Compound	Functional	Remark	Ideal work of separation with unrelaxed surfaces [J/m^2]
AuCd on amorphous ZrO2	ML-r2SCAN	a learned potential made the glass	0.7
a-Al₂O₃–Al₃Cu interface	ML-r2SCAN	a learned potential made the glass	1.6
a-SiO₂–crystalline CdNb interface	ML-r2SCAN	a learned potential made the glass	0.8
Si3Be on amorphous HfO2	ML-r2SCAN	a learned potential made the glass	2.6
a-Al₂O₃–Re₃Ru interface	ML-r2SCAN	a learned potential made the glass	1.9
a-ZrO₂–crystalline Cr₃Pt interface, with 4.5 O/nm² at the interface	ML-r2SCAN	a learned potential made the glass	2.8
a-ZrO₂–Au₃Pd interface	ML-r2SCAN	a learned potential made the glass	0.6
a-ZrO₂–TaPd interface	ML-r2SCAN	a learned potential made the glass	2.6
RuTi on amorphous ZrO2	ML-r2SCAN	a learned potential made the glass	3.5
crystalline Pt3NbC4 on amorphous Al2O3	ML-r2SCAN	a learned potential made the glass	1.4
a-HfO₂–ReSi interface	ML-r2SCAN	a learned potential made the glass	1.8
a-HfSiO₄–largely disordered AlPd interface, with 2 O/nm² at the interface	ML-r2SCAN	a learned potential made the glass	1.9